ML estimates for possibly hypothetical materials (not first-principles results)

crystal & space group & system & method & remark & result \\
\hline
Cs$_{2}$CdTe$_{2}$(1 3 0) slab & Ibam & from the bulk band edges & ML-HSE & - & ionization potential 3.87 eV \\
OsAu gate electrode on amorphous ZrO$_{2}$ & - & - & ML-r²SCAN & a learned potential made the glass; this method failed a lab check & WF_eff 4.64 eV \\
C$_{12}$H$_{11}$N$_{3}$ & P2$_{1}$ & neutral vacant H site (Va$_{\mathrm{H}}$), at the H-rich extreme & ML-r²SCAN & - & formation energy 1.75 eV \\
Mg$_{3}$CaTe$_{4}$ & P-4m2 & vacant Mg site (Va$_{\mathrm{Mg}}$) & ML-HSE & further charges may be stable & acceptor ionization energy (0/-) 1.18 eV \\
ZrSc$_{7}$ & Im-3m & - & ML-r²SCAN & - & formation energy 0.11 eV/atom \\
Sr$_{2}$ZnP$_{2}$ & Cmc2$_{1}$ & - & ML-r2SCAN+rVV10 & without LO-TO splitting & top zone-centre optical mode 284 cm⁻¹ \\
BaCa$_{3}$Al$_{12}$O$_{32}$ & C2/m & - & ML-HSE & - & predicted band gap 5.50 eV \\
Ga$_{7}$TcSi$_{8}$O$_{28}$ & P1 & - & ML-PBE0 & - & predicted band gap 3.77 eV \\
CuBrSeS & P2$_{1}$/c & - & an ML model of an optimally tuned hybrid with spin-orbit coupling & - & predicted band gap 2.16 eV \\
a-Si$_{0.72}$Ta$_{0.24}$Al$_{0.04}$O$_{2.1}$ & - & - & ML-r²SCAN & a learned potential made the glass & formation energy -2.93 eV/atom \\
B4H10Bi2CoN2 & C2/c & - & ML-r2SCAN+rVV10 and HSE06 & - & optical dielectric constant 5.43 \\
LaRh2 on AlAs(110) & - & - & ML-r2SCAN with HSE06 band edges & this method failed a lab check & E$_{c}$ − E$_{F}$ at the interface 0.80 eV \\
omega-phase titanium & - & dilute limit of Cu doping & ML-r²SCAN & - & solution energy relative to the elemental solute 0.43 eV \\
amorphous Ni61W39 oxide & - & - & ML-r2SCAN with HSE06's shift & a learned potential made the glass; this method failed a lab check & predicted Tauc gap 4.09 eV \\
Fe$_{3}$Pt$_{4}$Al(0 1 2) slab & Pmmm & - & ML-r²SCAN & - & surface formation energy 1.93 J m⁻² \\
Rb$_{6}$H$_{2}$Cl$_{3}$F & P-1 & - & ML-r2SCAN+rVV10 & - & formation energy -1.71 eV/atom \\